ML-r2SCAN+rVV10 gives Ca16Mn7BBi16 [P1] a shear modulus of 22.2 GPa.

ML-r2SCAN meta-GGA gives Zn2Ga8Al3 [Cmmm] a shear modulus of 15.8 GPa.

ML-r2SCAN meta-GGA gives RaLu3O4 [R-3m] a shear modulus of 74 GPa.

ML-r2SCAN+rVV10 gives AgCuZn2Ga2Si6S6 [C2/m] a shear modulus of 36.0 GPa.

ML-r2SCAN meta-GGA predicts that Sn3HfMo4 [P4/mmm] has a shear modulus of 72 GPa.

ML-r2SCAN+rVV10 predicts that Ga3SbP2 [I-4] has a shear modulus of 48.5 GPa.

ML-r2SCAN meta-GGA predicts that Hf2Pd3In [P6_3/mmc] has a shear modulus of 51 GPa.

ML-r2SCAN meta-GGA gives BaCuNiPd3Pt2 [Fm-3m] a shear modulus of 43.5 GPa.

ML-GGA-PBEsol gives Ni6AuSb [Fm-3m] a shear modulus of 75 GPa.

ML-GGA-PBEsol gives Se5CSb3 [P6_3/mcm] a shear modulus of 12.3 GPa.

ML-r2SCAN+U predicts that titanium diphosphate (TiP2O7) [P-1] has a shear modulus of 44.5 GPa.

ML-r2SCAN+rVV10 predicts that AlInMo6Se6 [F-43m] has a shear modulus of 19.9 GPa.

ML-r2SCAN+rVV10 predicts that La3ZnN [Pnma] has a shear modulus of 29.6 GPa.

ML-r2SCAN meta-GGA gives ordered YIn0.75Ga0.25 [P4/mmm] a shear modulus of 27.1 GPa.

ML-r2SCAN meta-GGA predicts that Nb3TaC2As2 [P3m1] has a shear modulus of 136 GPa.

ML-r2SCAN meta-GGA predicts that ScZr2InC [P4/mmm] has a shear modulus of 92 GPa.

ML-r2SCAN meta-GGA gives Ni2Zn4GaFe [P-6m2] a shear modulus of 51 GPa.

ML-r2SCAN meta-GGA predicts that Sc6In3TeS2 [R3] has a shear modulus of 36.7 GPa.

ML-r2SCAN+rVV10 predicts that dichloroquinacridone (C20H10Cl2N2O2) [P-1] has a shear modulus of 6.4 GPa.

ML-r2SCAN meta-GGA predicts that Ti4Nb3Sn4Bi3Rh18 [P-3m1] has a shear modulus of 47.7 GPa.

ML-r2SCAN meta-GGA predicts that La2Ir2ZnSi [Ibam] has a shear modulus of 23.6 GPa.

ML-r2SCAN meta-GGA gives BiSc3Te6 [P4/mmm] a shear modulus of 21.4 GPa.

ML-r2SCAN meta-GGA gives ordered Ba0.3Ca0.7 [C2/m] a shear modulus of 7.0 GPa.

ML-GGA-PBEsol gives Mg4TiCu3Rh8 [P-6m2] a shear modulus of 65 GPa.

ML-r2SCAN meta-GGA gives InBiTa2O8 [P2] a shear modulus of 62 GPa.

ML-r2SCAN meta-GGA gives Y6Ni2Pd [P6/mmm] a shear modulus of 17.0 GPa.

ML-r2SCAN meta-GGA predicts that MnGa5Ge3Pt2 [C2/m] has a shear modulus of 32.0 GPa.

ML-r2SCAN meta-GGA gives Ti8Rh7Al15 [Imm2] a shear modulus of 86 GPa.

ML-r2SCAN meta-GGA predicts that Hf3ZnAl3 [C2/m] has a shear modulus of 77 GPa.

ML-r2SCAN meta-GGA predicts that La2FePdGe4 [Amm2] has a shear modulus of 43.3 GPa.

ML-r2SCAN meta-GGA gives Mg3Ni3Rh8Ga2 [P6_3/mmc] a shear modulus of 70 GPa.

ML-r2SCAN meta-GGA predicts that AgRhP2O7 [C2] has a shear modulus of 54 GPa.